Estimates from a network trained on simulations (not calculations)

We ran ML-r²SCAN with HSE06's shift on AlLaSiOx glass (Al:La:Si = 45:33:22) (remark: a learned potential made the glass; this method failed a lab check) and found that its predicted Tauc gap energy ET is 6.22 eV.

We ran an ML model of a dielectric-dependent hybrid with spin–orbit coupling on the NaTaO₃/Ba₀.₅Pb₀.₅Hf₀.₂₅Sn₀.₇₅O₃ heterojunction, strained to AgNbO₃ (001) (remark: this method failed a lab check) and found that its conduction band offset Ec(Ba₀.₅Pb₀.₅Hf₀.₂₅Sn₀.₇₅O₃) − Ec(NaTaO₃) is 0.38 eV.

We ran ML-r²SCAN on the (011̄5) surface of rhombohedral Ca₂Cu₂Ni₁₅ in R3̄m, #166 and found that its surface energy is 1.88 J/m².

We ran ML-r²SCAN+rVV10 on monoclinic HfTe₃Se₆ in C2/m, #12 and found that its shear modulus G is 14.6 GPa.

We ran ML-r²SCAN on Ir alloyed with K (T = 450 K) and found that its free energy of solute segregation to grain boundaries is -2.13 eV.

When tetragonal Bi₇Se₁₁ in I4/mmm, #139 is calculated with ML-r²SCAN, the predicted band gap is 0.00 eV.

We ran ML-r²SCAN+rVV10 on tellurium silicon oxide glass (Si/(Te+Si) = 0.47) (remark: a learned potential made the glass) and found that its formation energy relative to the pure elements is -1.93 eV per atom.

We ran ML-HSE on trigonal BaWIrO₆ in P312, #149 and found that its electronic contribution to the dielectric constant is 4.55.

We ran ML-r²SCAN+rVV10 with HSE06 band edges on the I4̄2d CuBSe₂(101)/Fm3̄m NaCl(100) interface and found that its valence band offset Ev(CuBSe₂) − Ev(NaCl) is 3.47 eV.

We ran ML-r²SCAN on the (110) surface of orthorhombic CaFeB₃O₇ in Cmme, #67 and found that its surface energy is 1.12 J/m².

We ran ML-r²SCAN on the (20-1) surface of Rb2Te2O7 in C2/m (from the bulk band edges) and found that its VBM depth below vacuum is 6.55 eV.

When the In_Sn defect in orthorhombic HfSnS₃ in Pnma, #62 (at the defect's most favorable μ limit) is calculated with ML-r²SCAN+rVV10 with HSE06 band edges (remark: further charges may be stable), the midgap formation energy is 0.83 eV.

We ran ML-r²SCAN on ScPt in contact with CdSe(0001) and found that its specific interface energy γi is -0.40 J/m².

We ran ML-r²SCAN with HSE06's shift on amorphous Al83Hf9Si8 oxide (remark: a learned potential made the glass; this method failed a lab check) and found that its predicted Tauc gap energy ET is 5.98 eV.

We ran ML-r²SCAN on orthorhombic Sr₂MoGeO₆ in Ccce, #68 and found that its compression modulus is 180 GPa.

When the (110) surface of tetragonal Mg₂TaIr₂ in I4/mmm, #139 is calculated with ML-RPBE, the Ead of H using RPBE is -0.68 eV.